Neural-network predictions for real and hypothetical materials (not calculations).

[ML-r2SCAN+U] Mg5Mn4Ag4Pb2O15 (C2/m): cV(298 K) = 0.43 J/g·K
[ML-r2SCAN] barium magnesium nitride BaMg2N2 (I4/mcm): linear birefringence = 0.08
[ML-r2SCAN] LaYCd4S6 (Immm): RMS Fermi velocity = 6.3 ×10⁵ m/s
[ML-r2SCAN] Rb5In8Te28Ru7Pb8 (P-1): C44 = 14 GPa
[ML-r2SCAN+rVV10] W3MoSe2S6 (P-6m2): effective mass of electrons in the (001) plane = 0.4 m_e
[ML-r2SCAN shifted to the HSE06 gap] Mg4Zn3Sb2O12 (C2/c): energy at which direct absorption first reaches 1 per micrometre = 4.1 eV
[ML-r2SCAN] SrCuTeO6 (P312): elastic modulus (E) = 117 GPa
[ML-r2SCAN+rVV10] calcium gadolinium antimonide Ca2GdSb2 (Cmmm): density = 5.1 g cm⁻³
[ML-r2SCAN+rVV10] amorphous Ta0.66Zr0.34O2.33 (remark: a learned potential made the glass): bond length averaged over all bonds = 2.03 Å
[ML-r2SCAN+rVV10] aluminum tin sulfide Al2SnS4 (I4): estimated E_gap with SO coupling = 2.2 eV
[ML-r2SCAN] RuIrNiGa (F-43m): spin polarization of the density of states at the Fermi level = -43 %
[ML-r2SCAN] ZrS2O8 (C2/c): non-SOC r2SCAN band gap = 4.5 eV
[ML-r2SCAN] Mg-Ga-Ir-Os compound Mg3Ga3Ir2Os (Pnma): product of resistivity and mean free path = 20 ×10⁻¹⁶ Ω m²
[ML-r2SCAN] La9Cu3Te2 (P-3m1), (0001) surface: half the trace of the surface stress tensor (tensile positive) = 0.4 N/m
[ML-HSE06] monoclinic K3YF6: estimated minimum direct band gap with spin-orbit coupling = 8.7 eV
[ML-r2SCAN+rVV10] Y8Si3Te4O (Cmmm): small-sphere absorption in water over the 400–700 nm range = 15 μm²/μm³
[ML-r2SCAN+rVV10] In2SiNiGe2Sb6 (Pmn21): cohesive energy Ec = 3.4 eV/atom
[ML-r2SCAN+rVV10] Ga2SeS2 (I41md): width of the largest phonon bandgap = 32 1/cm
[ML-r2SCAN] Sr-Li-Fe-Au compound SrLi3Fe9Au3 (P4/mmm): imaginary part of the dielectric function at 633 nm = 17
[ML-r2SCAN+rVV10 shifted to the HSE06 gap] sodium bismuth protactinium sulfide NaBi2PaS6 (R3): estimated onset–gap separation (E_onset − E_gap) = 0.20 eV
[ML-r2SCAN+rVV10] amorphous As7Ge33Se49Si11 (remark: a learned potential made the glass): bond length averaged over all bonds = 2.43 Å
[ML-r2SCAN] Mo-Rh-Pd compound MoRhPd2 (Amm2): imaginary part of the dielectric function at 633 nm = 46
[ML-r2SCAN+rVV10] Ba2AgBi2 (C2/m): B = 34 GPa
[ML-r2SCAN+U and HSE06] chromium tantalum oxide CrTaO4 (I41md): largest thin-film piezoelectric coefficient e31,f = 0.5 C/m²